Estimates from a network trained on simulations for real and hypothetical materials (not first-principles results)

Within ML-r2SCAN+rVV10 with HSE06 band edges, the tantalum(111)/ML WSSe (Se side down) contact (remark: this method failed a lab check) is found to have a Schottky barrier height for electrons of 0.70 eV.
amorphous P57In43 oxide was studied in ML-r2SCAN+rVV10 (remark: a learned potential made the glass), where its modulus of elasticity in tension equals 65 GPa.
Within ML-r2SCAN+rVV10, Ca₃P₄ in Fdd2 is found to have an estimated Eg of 1.01 eV.
Within ML-DD-RSH-CAM, Va_Ta in NbTaAg₆Se₈ in F-43m (remark: further charges may be stable) is found to have an acceptor ionization energy (1-/0) of 1.40 eV.